{"compound": "monoclinic Rh2SiSe3", "space_group": "Cc", "system": "interstitial Se (Se_i), in the growth that favours it most", "method": "ML-r2SCAN with HSE06 band edges", "remark": "further charges may be stable", "energy of defect formation with the Fermi level at the gap centre [eV]": 3.38}
{"compound": "MgIrSi2", "space_group": "Cmcm", "system": "(151) surface", "method": "ML-DFT-r2SCAN", "energy of carbon adsorption with the regularized-restored SCAN (r²SCAN) functional [eV]": 2.71}
{"compound": "Pd(111)/Na2O(111) interface", "method": "ML-r2SCAN+rVV10 with HSE06 band edges", "Schottky barrier height for electrons [eV]": 2.62}
{"compound": "orthorhombic BaSnAs2", "space_group": "Pnma", "system": "(100)-oriented surface", "method": "ML-r2SCAN+rVV10", "workfunction [eV]": 3.64}